Neural-network predictions for materials that may not exist (not simulated directly).

With ML-r2SCAN, we obtain for RbSnIO<sub>6</sub> (P6<sub>3</sub>22) (remark: without LO-TO splitting) an ω<sub>max</sub>(Γ) of 709 cm^-1.
With ML-HSE06, we obtain for ordered Ba<sub>0.25</sub>Sr<sub>0.75</sub>TiO<sub>3</sub> (P4/mmm) an optical permittivity ε<sub>opt</sub> of 5.19.
With ML-r2SCAN, we obtain for Fe<sub>3</sub>Cu<sub>5</sub>Ni<sub>3</sub>Pd<sub>2</sub>Au<sub>2</sub> (R3) a ΔE<sub>f</sub> of -0.01 eV per atom.
Calculations on LaCa<sub>3</sub>Ru (P-1) with ML-r2SCAN yield an intraband plasma frequency of 2.00 eV.
With ML-PBEsol+SOC, we obtain for Sr<sub>2</sub>SnGe<sub>2</sub> (P4/mbm) an intrinsic resistivity at 300 K of 48 micro-ohm cm.
Calculations on Na<sub>2</sub>SiP<sub>5</sub>Se<sub>3</sub> (P1) with ML-r2SCAN+rVV10 yield an estimated energy band gap of 1.58 eV.
With ML-r2SCAN+rVV10, we obtain for amorphous Zn54Ga40Mg6 oxide (remark: a learned potential made the glass) an E-modulus of 96 GPa.
Calculations on the Li<sub>Ca</sub> defect in CaPr<sub>2</sub>Si<sub>2</sub>O<sub>8</sub> (P-1) with ML-r2SCAN with HSE06 band edges (remark: further charges may be stable; 4f levels left out) yield a (0/1-) charge transition level above the VBM of 1.40 eV.